Estimates for ideal, clean interfaces

surrogate r2SCAN+rVV10 run on Sr2Nb5O9 (001) [P4/mmm]/Cu3TaTe4 (100) [P-43m] interface (remark: this method failed a lab check: work of separation) finished: work of separation (WoS) = 1.11 J/m²
surrogate r2SCAN+rVV10 run on ScGe2 (010) [Cmcm]/TiB (001) [Pnma] interface finished: work of separation (WoS) = 3.49 J/m²
surrogate r2SCAN+rVV10 run on Y (0001) on a Ti2N (111) substrate (remark: this method has passed no lab check, and failed one on pairs that react) finished: interfacial cleavage energy = 2.53 J/m²
surrogate r2SCAN+rVV10 run on RhSi (110) [P213]/CoPt (100) [P4/mmm] interface finished: work of separation (WoS) = 4.22 J/m²
surrogate r2SCAN+rVV10 run on Nb3B2 (111) [P4/mbm]/YGe (001) [Cmcm] interface finished: work of separation (WoS) = 2.83 J/m²
surrogate r2SCAN+rVV10 run on La (111) on a LiYF4 (101) substrate (remark: this method failed a lab check: a work of adhesion's change between two substrates) finished: interfacial cleavage energy = 0.68 J/m²
surrogate r2SCAN+rVV10 run on Pm-3m LaZn(100) on I4/mcm W2B(211) finished: work of separation (WoS) = 3.64 J/m²
surrogate r2SCAN+rVV10 run on Fm-3m Al(110) on Cmcm ScGe2(010) finished: work of separation (WoS) = 2.15 J/m²
surrogate r2SCAN+rVV10 run on PrH2 (111) [Fm-3m]/PrCd (110) [Pm-3m] interface finished: work of separation (WoS) = 1.33 J/m²
surrogate r2SCAN+rVV10 run on TiN (100) [Fm-3m]/CaCN2 (11-20) [R-3m] interface (remark: this method failed a lab check: work of separation) finished: work of separation (WoS) = 1.07 J/m²
surrogate r2SCAN+rVV10 run on Fd-3m TiW(110) [bcc (110)] on Cmce KO(010) (remark: this method failed a lab check: work of separation) finished: work of separation (WoS) = 0.86 J/m²
surrogate r2SCAN+rVV10 run on Ti2AlN (0001) [P63/mmc]/KErTe2 (10-11) [R-3m] interface (remark: this method failed a lab check: work of separation) finished: work of separation (WoS) = 1.43 J/m²
surrogate r2SCAN+rVV10 run on YAg (111) [Pm-3m]/MgCu2 (111) [Fd-3m] interface finished: work of separation (WoS) = 3.11 J/m²
surrogate r2SCAN+rVV10 run on ZrNi3 (0001) [P63/mmc]/V2C (010) [Pbcn] interface finished: work of separation (WoS) = 4.54 J/m²
surrogate r2SCAN+rVV10 run on Pt2Si3 (0001) [P63/mmc]/SrZnO2 (100) [Pnma] interface (remark: this method failed a lab check: work of separation) finished: work of separation (WoS) = 1.74 J/m²
surrogate r2SCAN+rVV10 run on SrTa2O6 (100) [Pnma]/PbTiO3 (110) [Pm-3m] interface finished: work of separation (WoS) = 2.47 J/m²